Machine-learning estimates (not simulated directly).

Task: estimate the ML-r2SCAN+U shifted to the HSE06 gap result for Mn2Ti3V(PO4)6 [#1].
Answer: efficiency of an ideal solar cell 0.5 μm thick by direct absorption 14.7 %

Task: estimate the ML-r2SCAN shifted to the HSE06 gap result for LaAgMgAs2 [P3m1].
Answer: efficiency of an ideal solar cell 0.5 μm thick by direct absorption 20.3 %

Task: estimate the ML-r2SCAN+rVV10 shifted to the HSE06 gap result for K2CuP [#63].
Answer: efficiency of an ideal solar cell 0.5 μm thick by direct absorption 15.8 %

Q: What does ML-r2SCAN shifted to the HSE06 gap give for LaScGe2O7 [#5]?
A: The efficiency of an ideal solar cell 0.5 μm thick by direct absorption is 0.0 %.